Estimates for ideal, clean interfaces

We ran estimated r2SCAN+rVV10 on the Pd(110) (Fm-3m)/ZrO2(001) (P42/nmc) interface (remark: this method failed a lab check: work of separation) and found that its work of separation is 1.31 J/m². We ran estimated r2SCAN+rVV10 on the Y5Si3(10-10) (P63/mcm)/Si3N4(10-10) (P63/m) interface (remark: this method failed a lab check: work of separation) and found that its work of separation is 2.87 J/m². We ran estimated r2SCAN+rVV10 on the InBi(001) (P4/nmm)/IrO2(110) (P42/mnm) interface and found that its work of separation is 1.83 J/m². We ran estimated r2SCAN+rVV10 on the Rb2SnCl6(110) (Fm-3m)/CdS(110) (F-43m) interface and found that its work of separation is 0.22 J/m². When La(001)/NaCl(001) (rock salt structure) is calculated with estimated r2SCAN+rVV10 (remark: this method failed a lab check: a work of adhesion's change between two substrates), the work of separation is 0.32 J/m². When the V2AlC(0001) (P63/mmc)/ZrGe2(001) (Cmcm) interface is calculated with estimated r2SCAN+rVV10, the work of separation is 3.96 J/m². When the PrHg(111) (Pm-3m)/WS2(0001) (P63/mmc) interface is calculated with estimated r2SCAN+rVV10 (remark: this method failed a lab check: work of separation), the work of separation is 1.17 J/m². We ran estimated r2SCAN+rVV10 on the SrPd2(100) (Fd-3m)/HoN(100) (Fm-3m) interface (remark: this method failed a lab check: work of separation) and found that its work of separation is 1.48 J/m². When the Y2C(0001) (R-3m)/Cd(0001) (P63/mmc) interface is calculated with estimated r2SCAN+rVV10, the work of separation is 2 J/m². We ran estimated r2SCAN+rVV10 on Ce(001)/VSi2(11−21) (C40 structure) (remark: this method has passed no lab check, and failed one on pairs that react) and found that its work of separation is 2.96 J/m². When the TiGa3(001) (I4/mmm)/Ag(100) (Fm-3m) interface is calculated with estimated r2SCAN+rVV10, the work of separation is 2.18 J/m². We ran estimated r2SCAN+rVV10 on the MnF2(100) (P42/mnm)/BeSiN2(010) (Pna21) interface and found that its work of separation is 1.47 J/m².